ZrTaMnRu (P4mm, No. 99) was studied in ML-r2SCAN, where its smallest principal plasma frequency equals 3.42 eV. Pt4Mo3Al (Pmmm, No. 47) was studied in ML-r2SCAN, where its smallest principal plasma frequency equals 3.06 eV. Within ML-r2SCAN, Cu4SSe3 (Pmn21, No. 31) is found to have a smallest principal plasma frequency of 3.52 eV. Within ML-r2SCAN, Sr2Al3Ga2 (Cmcm, No. 63) is found to have a smallest principal plasma frequency of 2.51 eV. Ti2ZnAl (P4/mmm, No. 123) was studied in ML-r2SCAN, where its smallest principal plasma frequency equals 2.91 eV. Pd5Te (P6322) was studied in ML-r2SCAN, where its smallest principal plasma frequency equals 3.16 eV. Within ML-r2SCAN, Ti2HgZn (P4/mmm) is found to have a smallest principal plasma frequency of 3.04 eV. Within ML-r2SCAN, LaY2Pt (Cmcm, No. 63) is found to have a smallest principal plasma frequency of 1.93 eV.